Surrogate-model predictions

{"formula": "monoclinic HfO2", "case": "Fe_Hf-Li_i complex", "xc": "surrogate HSE06", "binding energy for Fe_Hf(0) + Li_i(+1) → Fe_Hf–Li_i(+1) [eV]": 0.39}
{"formula": "α-Al2O3", "case": "C on Al's site next to interstitial Cl", "xc": "ML-HSE06", "defect-pair binding energy for C_Al(+1) + Cl_i(-1) → C_Al–Cl_i(0) [eV]": 3.63}
{"formula": "zinc-blende GaAs", "sg": "F-43m", "case": "Hf on Ga's site next to Se on As's site", "xc": "ML-HSE06", "defect-pair binding energy for Hf_Ga(+1) + Se_As(+1) → Hf_Ga–Se_As(+2) [eV]": -0.35}
{"formula": "wurtzite AlN", "case": "Ca_Al substitutional defect next to the Sc-on-Al substitution", "xc": "estimated HSE06", "binding energy (positive if they attract) (Ca_Al(+1) + Sc_Al(0) → Ca_Al–Sc_Al(+1)) [eV]": 0.06}
{"formula": "baddeleyite (ZrO2)", "case": "one P atom in place of a host O atom with Si on the Zr sublattice as its nearest neighbour", "xc": "ML-HSE06", "remark": "shallow levels aren't counted", "transition level above valence band (+5/+3) [eV]": 2.18}
{"formula": "crystalline InGaZnO4, with Ga and Zn ordered in rows", "case": "Mn_In-Zn_Ga pair", "xc": "ML-predicted HSE06", "remark": "shallow levels aren't counted", "ε(0/-1) referenced to the valence band edge [eV]": 1.27}
{"formula": "InP", "case": "Ba_In–V_In complex in the -4 charge state, zinc-blende", "xc": "ML-estimated r2SCAN", "migration barrier [eV]": 2.2}
{"formula": "4H-SiC", "sg": "P63mc", "case": "O interstitial beside N replacing a Si atom", "xc": "surrogate HSE06", "remark": "shallow levels aren't counted", "+1/-1 thermodynamic level (from VBM) [eV]": 1.74}
{"formula": "β-Ga2O3", "sg": "C2/m", "case": "Ge on Ga's site next to Y on Ga's site", "xc": "ML-HSE06", "Fermi-level-dependent binding energy at the host's own trapped hole's level [eV]": 0.05}
{"formula": "bixbyite In2O3", "case": "C_In substitution next to a V_O vacancy", "xc": "ML-estimated HSE06", "E_B (neutral) [eV]": 1.24}
{"formula": "zinc-blende GaP", "sg": "F-43m", "case": "B_Ga-Ni_i pair", "xc": "surrogate HSE06", "complex binding energy, B_Ga(0) + Ni_i(+2) → B_Ga–Ni_i(+2) [eV]": 0.24}
{"formula": "wurtzite GaN", "case": "Hf substituting for Ga and the F-on-N substitution on neighbouring sites", "xc": "estimated HSE06", "fixed-charge binding energy for F_N(0) + Hf_Ga(+1) → F_N–Hf_Ga(+1) [eV]": 0.52}
{"formula": "cubic Y2O3", "sg": "Ia-3", "case": "Al on Y's site next to interstitial vanadium (V, which isn't a vacancy)", "xc": "ML-estimated hybrid DFT (HSE06)", "E_bind for n-type limit, EF = Ec (> 0 is attractive) [eV]": 1.1}
{"formula": "hafnon, HfSiO4", "case": "+4 state of Nb on interstitial sites", "xc": "surrogate r2SCAN", "long-range migration barrier [eV]": 0.98}
{"formula": "MgO", "sg": "Fm-3m", "case": "Ga_O substitutional defect and P substituting for Mg on neighbouring sites", "xc": "estimated HSE06", "fixed-charge binding energy (q = -2) [eV]": 2.31}
{"formula": "zinc-blende AlAs", "case": "interstitially diffusing S in charge state +2", "xc": "ML-predicted HSE06", "hopping barrier for long-range diffusion [eV]": 1.32}
{"formula": "Si", "sg": "Fd-3m", "case": "Si-site Cu with an adjacent Si vacancy in charge state 0, diamond-cubic", "xc": "ML-r2SCAN", "diffusion barrier [eV]": 1.04}
{"formula": "SiGe, ordered as zinc blende (the real alloy is random)", "case": "Na at an interstitial site as a nearest neighbour of Bi on the Ge sublattice", "xc": "ML-estimated HSE06", "E_B (neutral) [eV]": 0.15}
{"formula": "C", "sg": "Fd-3m", "case": "single Zn atom replacing C as a nearest neighbour of S substituting for C", "xc": "surrogate HSE06", "binding energy (positive if they attract) (S_C(+2) + Zn_C(-1) → S_C–Zn_C(+1)) [eV]": 3.83}
{"formula": "2H-MoS2", "sg": "P63/mmc", "case": "N on S's site next to a vacancy of S", "xc": "estimated HSE06", "binding energy (positive if they attract) (between neutral defects) [eV]": 0.51}
{"formula": "zinc-blende ZnSe", "case": "interstitially diffusing Mo carrying total charge +2", "xc": "surrogate r2SCAN", "activation energy for migration [eV]": 0.97}
{"formula": "fcc Rh", "case": "C_Rh + V_Rh complex", "xc": "estimated r2SCAN", "rate-limiting migration barrier [eV]": 1.18}
{"formula": "α-quartz SiO2", "sg": "P3221", "case": "1NN complex of the S-on-O substitution with substitutional Se on the O site", "xc": "ML-estimated HSE06", "binding energy for all-neutral constituents [eV]": 0.14}
{"formula": "alpha-quartz GeO2", "sg": "P3121", "case": "Ti-on-Ge substitution as a nearest neighbour of one Sn atom in place of a host Ge atom", "xc": "ML-HSE06", "binding energy evaluated at the conduction band's bottom [eV]": -0.02}